Compound; Space group; Case; Theory; Result
Ag2TeO4; Fddd; (001) surface; ML-DFT-r2SCAN; F adsorption energy (r2SCAN) 1.27 eV
Nb2 Pt3 Sc1 W6(010) slab; Pnnm, No. 58; -; ML-RPBE; E_ads of CO (RPBE) -1.71 eV
CaPd2Ge; Cmcm; (110) surface; an ML model of the study of adsorption in HSE06+D4 (starting from r2SCAN's structures); ΔE_ads(CO) at the HSE06-D4 level -1.25 eV
Au3 Co3 Ti2(111) slab; Pmmm, No. 47; -; ML-DFT-r2SCAN; H adsorption energy (r2SCAN) -0.75 eV